Estimates only: a machine-learned model predicted what each named method would give, and no value below is a calculation or measurement. Some random noise has been added.

The short answer is that the ML-predicted HSE06 total binding energy for the vacancy-centred Sn3SV cluster in Ge (Fd-3m) (remark: all defects neutral) is about 3.90 eV.
ML-predicted r2SCAN predicts the segregation energy (negative when the best interface site is more stable than a site inside the semiconductor) for Li at an interstitial site located at the Si(001)/amorphous Ga0.9Al0.1O1.5 boundary (remark: an idealized interface; a learned potential made the glass) to be -2.23 eV.
As for the defect in Si (Fd-3m) made by adding a single Fe interstitial to the Se3V cluster, the interstitial detachment energy (cost of moving the added interstitial far from the cluster, all species neutral) with ML-predicted HSE06 comes out at 1.39 eV.
The short answer is that the ML-predicted r2SCAN interfacial work of separation for In(101)/MoSi-ended A15-type Mo3Si(001) with an amount of Cl equivalent to 0.58 ML between film and substrate (remark: not checked against measurements) is 0.38 J/m2.
For an extra W atom between lattice sites and an extra Na atom between lattice sites side by side in SiGe (F-43m), the complex binding energy (sum of the two neutral formation energies minus that of the neutral pair) expected from ML-predicted HSE06 is 0.6 eV.
The interfacial dopant segregation energy obtained with ML-predicted r2SCAN for a single Fe interstitial at the interface between YGa2 and Si(001) (remark: an idealized interface) is about -2.1 eV.
System: an extra H atom between lattice sites in the first coordination shell of Bi on the O sublattice in α-quartz SiO2; functional: ML-predicted HSE06; association energy (energy released on pairing, with all species neutral): about 3.6 eV.
In the case of an interstitial C atom at the interface of Ge(001) with an overlayer of Ir (remark: an idealized interface), the segregation energy (dopant energy at the best interface site minus that inside the semiconductor) from ML-predicted r2SCAN is -2.41 eV.
Property: dopant segregation energy (best interface site relative to the semiconductor interior, negative if the interface is preferred); system: an extra W atom between lattice sites at the plane of contact between Hf5Ge3 and Ge(111) (remark: an idealized interface); ML-predicted r2SCAN value: about -3.7 eV.
The interstitial trapping energy (energy before capture minus energy after, neutral charge states throughout) obtained with ML-predicted HSE06 for the W_i defect added to the Se4V complex in Si (Fd-3m) is about 0.1 eV.
When the Nb_i defect adjacent to one Sc atom in place of a host Al atom in Al2O3 (R-3c) is treated with ML-predicted HSE06, the binding energy (cost of moving the two defects far apart, all species neutral) is 1.5 eV.
The predicted total complex binding energy (summed formation energies of the neutral constituents minus that of the neutral cluster) for a dopant-vacancy complex of composition TeIn2V in Si (Fd-3m), using ML-predicted HSE06, is 6.6 eV.
Q: What is the ML-predicted r2SCAN+rVV10 relaxed interfacial work of separation for an interface holding 1.2e15 atoms/cm² of B between Cu(111) and B-ended aluminium diboride-type TaB2(0001) (remark: this method has passed no lab check, and failed one on pairs that react)? A: about 2.5 J/m².
For reference, the ML-predicted r2SCAN interface segregation energy (referenced to the dopant inside the semiconductor, negative if the best interface site attracts it) for an interface between ZrOs and Si(001) containing interstitial Au (remark: an idealized interface) is -2.39 eV.
For a system consisting of a monovacancy with four Be substituted in its first shell in Si (Fd-3m) after capturing a single Au interstitial, the ML-predicted HSE06 sequential binding energy (energy with which the preformed neutral cluster holds one further neutral interstitial) is 4.2 eV.
Question: For SiGe, ordered as zinc blende (the real alloy is random) containing substitutional Li on the Ge site and the Ta interstitial as nearest neighbours, what is the pair binding strength (energy by which the neutral pair lies below its separate neutral constituents) in ML-predicted HSE06? Answer: about 2.4 eV.
[ML-predicted HSE06] The trapping energy (energy released when the neutral cluster binds one more neutral interstitial) for the defect in germanium made by adding the O_i defect to a complex of one vacancy and three Sb on adjoining lattice sites is 1.1 eV.
